Ga8Ru3Tm3(130) slab in Immm
functional: ML-r2SCAN
E_surf: 1.47 J m⁻²

Ag(111) contact to LiF(100)
functional: ML-r2SCAN+rVV10 with HSE06 band edges
remark: this method failed a lab check
Schottky barrier Φn: 5.58 eV

HgPd4Y3(11-20) slab in R-3m
functional: ML-r2SCAN
work function: 3.48 eV

Pd7Ga2Cu9Zr9 in P-6m2
functional: ML-r2SCAN
shear elastic modulus: 50 GPa

Pt3NiGa2 in Pmmm
functional: ML-r2SCAN
predicted Eg: 0.00 eV

amorphous Al82La18 oxide
functional: ML-r2SCAN+rVV10
remark: a learned potential made the glass
energy of formation ΔEf: -3.35 eV per atom

Pb(001)/ThO2(111)
functional: ML-r2SCAN+rVV10
remark: this method failed a lab check
work of interfacial separation per unit area: 0.41 J m⁻²

Pd3Pb on AlGaN2(0001)
functional: ML-r2SCAN
interface energy per unit area: 1.31 J m⁻²